Machine-learning estimates, not calculations

According to ML-r²SCAN+rVV10, F-43m TiCoSb(110) grown on Fm-3m Na2Se(110) has an ideal work of separation of 0.93 J m-2. At the ML-r²SCAN+rVV10 level, C2/c Ta2O5(100) grown on F-43m GaP(110) shows an ideal work of separation of 0.38 J m-2. At the ML-r²SCAN+rVV10 level, Fm-3m TiC(100) on P-4m2 InGaAs2(001) [zincblende (100)] (remark: this method failed a lab check: work of separation) shows an ideal work of separation of 1.03 J m-2. At the ML-r²SCAN+rVV10 level, P6/mmm NdGa2(0001) on R3m InSe(0001) (remark: this method failed a lab check: work of separation) shows an ideal work of separation of 2.04 J m-2. At the ML-r²SCAN+rVV10 level, Im-3m Fe(111) grown on P-3m1 La2O3(0001) (remark: this method failed a lab check: work of separation) shows an ideal work of separation of 1.96 J m-2. According to ML-r²SCAN+rVV10, Pm-3m TbHg(110) grown on R-3c NaNO3(10-11) (remark: this method failed a lab check: work of separation) has an ideal work of separation of 1.37 J m-2. According to ML-r²SCAN+rVV10, P63/mmc NiSb(0001) grown on Pm-3m FeCo(110) has an ideal work of separation of 3.5 J m-2. According to ML-r²SCAN+rVV10, P6322 Ni3N(0001) on P63/mmc Cd(0001) has an ideal work of separation of 2.69 J m-2. At the ML-r²SCAN+rVV10 level, Pm-3m PdCu3(100) grown on Fd-3m MgSc2S4(100) (remark: this method failed a lab check: work of separation) shows an ideal work of separation of 1.54 J m-2. At the ML-r²SCAN+rVV10 level, Cmcm YGe(010) grown on F-43m ZnS(110) (remark: this method failed a lab check: work of separation) shows an ideal work of separation of 1.15 J m-2. According to ML-r²SCAN+rVV10, Pm-3m MgPd(100) on Pnma NiSi(011) has an ideal work of separation of 3.36 J m-2. According to ML-r²SCAN+rVV10, P63/mmc Ru(10-11) grown on Fm-3m BaO(100) (remark: this method failed a lab check: work of separation) has an ideal work of separation of 1.15 J m-2.